Task: estimate the ML-r²SCAN+rVV10 with HSE06 band edges result for P63/mmc Cr2AlC(0001) on Cmce LaOS(201) (remark: this method failed a lab check).
Answer: electron Schottky barrier 1.50 eV

Task: estimate the ML-r²SCAN+rVV10 result for Al2 Co3 Eu1 Ge4 Pr2 (Cmcm) (remark: 4f levels left out).
Answer: predicted bandgap energy 0.00 eV

Q: What does ML-r²SCAN with HSE06 band edges give for Zn on Ga's site in RaGa2O(BO3)2 (P1) (in the growth that favours it most) (remark: further charges may be stable)?
A: The formation energy for E_F in the middle of the band gap is 0.97 eV.

Q: What does ML-r2SCAN give for amorphous Si53P47 oxynitride with 54% N (remark: a learned potential made the glass)?
A: The dielectric constant κ (static) is 6.53.